ML estimates for possibly hypothetical materials (not simulated directly):

amorphous SiO2/HfO2 with an oxide layer of 75% Y and 25% Sr | ML-r2SCAN meta-GGA (remark: a learned potential made the glass; this method failed a lab check; the HfO2 is largely crystalline) | threshold shift -0.636 V
LiZnBS3 (space group Cc), (100) surface | ML-r2SCAN+rVV10 | ionization energy 6.15 eV
Re(0001) on HfO2(210) (polar orthorhombic hafnia structure) | ML-r2SCAN+rVV10 with HSE06 band edges | electron barrier 2.53 eV
CeMn2Al2As6P3 (space group P3m1) | ML-HSE06 hybrid DFT | estimated band gap 0.08 eV
amorphous W59Sb41 oxide | ML-r2SCAN+rVV10 (remark: a learned potential made the glass) | formation energy -1.94 eV/atom
silicon(111) covered by lithium bromide (110), fit 4 | ML-r2SCAN+rVV10 with HSE06 band edges | valence offset (film less substrate) -3.33 eV
Y2Au2Sn (space group P4/mbm), (100) surface | ML-RPBE | adsorption energy of OH by RPBE -1.68 eV
Hf2Be2Cl (space group P63/mmc), (0001) surface | ML-r2SCAN meta-GGA | work function 3.74 eV
gold, Hf in dilute solid solution | ML-r2SCAN meta-GGA | heat of solution from its element -1.80 eV
(114)-oriented PtRh₂ surface (space group Immm) | ML-r2SCAN meta-GGA | work function 5.27 eV
amorphous Ta₂O₅-Al₂O₃-SiO₂-TiO₂ (molar ratio 47.1:21:25.2:6.7) | ML-r2SCAN+rVV10 (remark: a learned potential made the glass) | Young's modulus 90 GPa
Hf₉Mg₆N₁₆ (space group C2/m) | ML-HSE06 hybrid DFT | estimated band gap 1.77 eV
(001)-oriented Tl₆Bi₂In₃ surface (space group Fddd) | ML-r2SCAN+rVV10 | surface energy 0.44 J/m2
tungsten diphosphide (021)/Bi₄Se₃(0001) | ML-r2SCAN+rVV10 (remark: this method failed a lab check) | work of separation 0.57 J/m²
PtGa₃ (space group Pm3̄n), neutral gallium vacancy (V_{Ga}), under gallium-rich conditions | ML-r2SCAN meta-GGA | formation energy 0.36 eV
molybdenum(110)/magnesium oxide (110) interface | ML-r2SCAN+rVV10 with HSE06 band edges | electron barrier 2.58 eV
HfNi₂Ga/InGaAs₂(001) interface | ML-r2SCAN with HSE06 band edges (remark: this method failed a lab check) | electron barrier -0.17 eV
ScLaH₂Br₄ (space group P6̄m2) | ML-r2SCAN+rVV10 | mean electron effective mass 5.7 m_e
dititanium nitride/gallium phosphide (001) interface | ML-r2SCAN meta-GGA | interface energy 0.75 J/m²
CdSnSe2 (space group P6322) | ML-r2SCAN meta-GGA | hole mass 0.36 m_e
BaLa₃CuGe₄Au₃ (space group P6₃/mmc) | ML-r2SCAN meta-GGA | shear modulus 37.9 GPa
amorphous As28Al17S9Te46 | an ML model of a learned potential | density 4.77 g/cm³
TcSr₂CsN₄ (space group Pmn2₁) | ML-r2SCAN meta-GGA | mean electron effective mass 1.95 m_e
H₁₁C₁₁BrN₂O₅ (space group R3̄m) | ML-r2SCAN meta-GGA | shear modulus 5.7 GPa
ThCs₂Se₃ (space group C2/m) | ML-r2SCAN+rVV10 | hole mass 2.35 m_e
amorphous Co65P15Y20 | ML-r2SCAN meta-GGA (remark: a learned potential made the glass) | formation energy -0.28 eV/atom
amorphous GeO₂-ZrO₂-BaO (molar ratio 47:47:6) | ML-r2SCAN meta-GGA (remark: a learned potential made the glass) | static dielectric constant 13.6
amorphous Zr₄₉B₄₁Al₁₀ | ML-r2SCAN meta-GGA (remark: a learned potential made the glass) | formation energy -0.40 eV/atom
amorphous Nb₂O₅-Al₂O₃ (molar ratio 72:28) | ML-r2SCAN+rVV10 (remark: a learned potential made the glass) | formation energy -2.92 eV/atom
AlₓGa₁₋ₓAs (x = 0.875)–Hg₀.₀₆₂₅Zn₀.₉₃₇₅S₀.₄₃₇₅Se₀.₃₇₅Te₀.₁₈₇₅ heterointerface, strained to In₀.₂₅Al₀.₇₅As (001) | ML-HSE06+SOC (remark: this method failed a lab check) | hole barrier from the first layer into the second 0.28 eV
RhZr₄Si (space group I422) | ML-r2SCAN meta-GGA | plasma frequency 2.77 eV
indium(I) bromide (110) covered by barium oxide (100) | ML-r2SCAN+rVV10 with HSE06 band edges | valence offset (film less substrate) -1.19 eV